* Hf4Mn2Sb5Pt5 (I4/mmm): ML-DFT (r2SCAN) plasma frequency 2.54 eV
* intermetallic Sc6Ga4PdAu8 (P1): ML-DFT (r2SCAN) plasma frequency 2.78 eV
* Sc3Co2Ge4 (C2/m): ML-DFT (r2SCAN) plasma frequency 2.18 eV
* lithium tin telluride LiSnTe (P4122): an ML model of the bands' velocities (r2SCAN, with PBEsol's spin-orbit correction) unscreened plasma frequency ω_p from the r²SCAN functional 2.11 eV
* NiCu4Zn3 (Immm): ML-DFT (r2SCAN) plasma frequency 6.99 eV
* Zr2Ni6Zn (C2/m): ML-DFT (r2SCAN) plasma frequency 3.21 eV
* intermetallic NbGaAl2 (I4/mmm): ML-DFT (r2SCAN) plasma frequency 1.94 eV
* intermetallic TiGaCu (P4/nmm): ML-DFT (r2SCAN) plasma frequency 4.05 eV
* Mn8Bi8SI (P4): ML-DFT (r2SCAN) plasma frequency 2.91 eV
* HfW2Fe9 (P-3m1): ML-DFT (r2SCAN) plasma frequency 2.59 eV
* strontium palladium antimonide Sr3Pd3Sb (Cmcm): ML-DFT (r2SCAN) plasma frequency 2.46 eV
* Ba3Si8Sn6Pd3Rh3 (Cmmm): ML-DFT (r2SCAN) plasma frequency 3.38 eV
* intermetallic Ti3Rh2Sn3 (P-62m): ML-DFT (r2SCAN) plasma frequency 2.90 eV
* lanthanum nickel tin germanide La4Ni2SnGe4 (C2/m): ML-DFT (r2SCAN) plasma frequency 2.17 eV
* CaSc2BaZn4 (P3m1): ML-DFT (r2SCAN) plasma frequency 3.26 eV
* manganese indium palladium carbide Mn3In2Pd5C3 (Pca21): ML-DFT (r2SCAN) plasma frequency 2.60 eV
* intermetallic Hf2Ta2MnNb (Pmma): ML-r2SCAN+rVV10, from the Fermi surface mean plasma energy ħω_p 3.87 eV
* yttrium tin arsenide Y4SnAs2 (I-42d): ML-r2SCAN+rVV10 plasma frequency 1.72 eV
* lanthanum cobalt silicide LaCo6Si6 (P6/mmm): ML-DFT (r2SCAN) plasma frequency 3.21 eV
* ordered Ta0.8Nb0.2Mo (P4/mmm): ML-DFT (r2SCAN) plasma frequency 7.57 eV
* intermetallic Ti4Rh7Pb6 (Im-3m): ML-DFT (r2SCAN) plasma frequency 2.06 eV
* Ho5Au2Bi (I4/mcm): ML-DFT (r2SCAN) plasma frequency 2.20 eV
* titanium silver fluoride Ti2AgF (P4mm): ML-DFT (r2SCAN) plasma frequency 3.19 eV
* YSe2PdSn (I-4m2): ML-DFT (r2SCAN) plasma frequency 3.54 eV
* strontium nickel zinc arsenide Sr2NiZn2As3 (P63/mmc): ML-DFT (r2SCAN) plasma frequency 2.38 eV
* BaMg2AgAu (I4mm): ML-DFT (r2SCAN) plasma frequency 4.81 eV
* intermetallic UFe5Al7 (Imm2): ML-DFT (r2SCAN) plasma frequency 2.60 eV
* yttrium cobalt phosphide Y2Co12P7 (P-6): ML-DFT (r2SCAN) plasma frequency 1.42 eV
* intermetallic Ca2PdIn (P4/mmm): ML-DFT (r2SCAN) plasma frequency 5.55 eV
* intermetallic Nb2RuGa6 (P-3m1): ML-DFT (r2SCAN) plasma frequency 2.84 eV
* tantalum gallium phosphide Ta4GaP (P4/mcc): ML-DFT (r2SCAN) plasma frequency 3.32 eV
* AlCu7As4 (P63mc): ML-DFT (r2SCAN) plasma frequency 2.75 eV